Estimates, from a fitted model

# ML-estimated forbidden gap [eV]; ML-estimated Young's modulus [gigapascals]
ZnNbNO2: 2.4 200
CuSb0.64Bi0.36S2: 1.2 64
CsSi5BO12: 7.7 120
BaSiS3 [P21/c]: 4.1 39
Cs2BaV4O12 [P4/mmm]: 2.8 51
In1.95Zn0.05Te3 [Ia-3]: 1.1 33
Li0.18Zn0.5Ge1.82Ga0.5N3: 3.2 220
ZrO0.7Se1.3: 1.7 100
CaCuSeF: 2.9 79
Bi2Te1.46S1.54: 0.23 47
Na3Gd3SiTe2Se6: 2.0 43
RbAs3Se5: 1.6 26
BaZnSeO: 3.3 78
Cs0.97Cu0.03F: 6.7 25
Ga2NiTe4: 0.56 47
LaDy3S6: 2.3 90